{"formula": "AgAlMg₂Te₄", "sg": "I4̄2m, tetragonal", "case": "point defect Mn_Al, in the growth that favours it most", "xc": "ML-r2SCAN+rVV10 with HSE06 band edges", "remark": "further charges may be stable", "charge-state 0 formation energy (EF at the VB maximum) [eV]": 0.7}